Surrogate-model predictions

ML-r²SCAN+rVV10 run on Fd-3m YPt2(111) on R3m ZrCl2(0001) (remark: this method failed a lab check: work of separation) finished: work of separation = 0.7 J/m²
ML-r²SCAN+rVV10 run on I4/mmm SrGa4(112) on Fd-3m LaPt2(100) finished: work of separation = 2.1 J/m²
ML-r²SCAN+rVV10 run on trigonal BaMg2P2(0001) on top of trigonal BaMg2Sb2(0001) finished: work of separation = 0.9 J/m²
ML-r²SCAN+rVV10 run on 1T-PtTe2(0001) on top of tetragonal CdAs2(100) (remark: this method failed a lab check: work of separation) finished: work of separation = 0.5 J/m²
ML-r²SCAN+rVV10 run on I4/mmm In(110) on I4/m Nb4N5(001) finished: work of separation = 1 J/m²
ML-r²SCAN+rVV10 run on hexagonal LiPd(10-10) on top of bcc Cs(100) finished: work of separation = 1.2 J/m²
ML-r²SCAN+rVV10 run on Pnma TcP3(100) on Pm-3m K3OI(100) finished: work of separation = 0.7 J/m²
ML-r²SCAN+rVV10 run on hexagonal Hf(10-10) on top of cubic Si(111) (remark: this method failed a lab check: work of separation) finished: work of separation = 3.7 J/m²